Surrogate-model predictions

| Compound | Method | Remark | Work of separation W_sep [J/m2] |
|---|---|---|---|
| P4mm PbTiO3(210) on R-3m RbTbS2(10-14) | surrogate r2SCAN+rVV10 | - | 1.27 |
| P21/c HfO2(10-1) on R-3m RbHoSe2(10-11) | surrogate r2SCAN+rVV10 | - | 0.87 |
| cubic HoHg(100) on top of cubic manganese selenide (100) | surrogate r2SCAN+rVV10 | this method failed a lab check: work of separation | 2.17 |
| cubic gold(110) on top of cubic holmium oxide (110) | surrogate r2SCAN+rVV10 | this method failed a lab check: work of separation | 1.18 |
| P21/m HfTe3(001) on Fm-3m RbCl(110) | surrogate r2SCAN+rVV10 | this method failed a lab check: work of separation | 0.24 |
| hexagonal Pt2Si3(10-10) on top of hexagonal yttrium diboride (11-20) | surrogate r2SCAN+rVV10 | - | 3.49 |
| cubic ScNi2(111) on top of cubic germanium telluride (100) | surrogate r2SCAN+rVV10 | this method failed a lab check: work of separation | 2.39 |
| cubic lithium chloride (100) on top of rhombohedral gallium oxide (01-12) | surrogate r2SCAN+rVV10 | - | 1.21 |
| cubic calcium(111) on top of cubic trivanadium silicide (110) | surrogate r2SCAN+rVV10 | - | 2.21 |
| cubic YbIn(110) on top of tetragonal AlInAs2(100) [zincblende (110)] | surrogate r2SCAN+rVV10 | this method failed a lab check: work of separation | 1.4 |
| tetragonal ruthenium dioxide (110) on top of tetragonal tantalum phosphide (103) | surrogate r2SCAN+rVV10 | - | 1.8 |
| trigonal IrGe4(0001) on top of trigonal hafnium disulfide (0001) | surrogate r2SCAN+rVV10 | this method failed a lab check: work of separation | 0.72 |
| P4/mmm NbRu(101) on Pbcn W2C(111) | surrogate r2SCAN+rVV10 | - | 4.71 |
| rhombohedral Ge4As2Te7(0001) on top of orthorhombic Ba2ZnSb2(010) | surrogate r2SCAN+rVV10 | - | 0.52 |
| Fd-3m YRh2(100) on Pm-3m ZrRh3(110) | surrogate r2SCAN+rVV10 | - | 3.86 |
| cubic cesium hexachlorostannate (111) on top of trigonal CaMg2Bi2(0001) | surrogate r2SCAN+rVV10 | - | 0.51 |
| cubic copper(100) on top of tetragonal diiron boride (001) | surrogate r2SCAN+rVV10 | - | 4.28 |
| cubic trivanadium silicide (100) on top of cubic TmIn3(100) | surrogate r2SCAN+rVV10 | - | 3.25 |
| rutile-structured germanium dioxide (101)–copper(111) interface | surrogate r2SCAN+rVV10 | this method failed a lab check: a work of adhesion's change between two substrates | 1.59 |
| cubic germanium telluride (100) on top of cubic cesium lead fluoride (100) | surrogate r2SCAN+rVV10 | - | 0.31 |
| cubic gold(111) on top of cubic yttrium hexaboride (111) | surrogate r2SCAN+rVV10 | - | 1.94 |
| tetragonal TaRu(101) on top of cubic Th3Sb4(110) | surrogate r2SCAN+rVV10 | this method failed a lab check: work of separation | 2.3 |
| rhombohedral Mo3Te4(10-11) on top of tetragonal dititanium nitride (110) | surrogate r2SCAN+rVV10 | - | 2.46 |
| orthorhombic Pd7Se4(010) on top of tetragonal zirconia(100) | surrogate r2SCAN+rVV10 | this method failed a lab check: work of separation | 1.32 |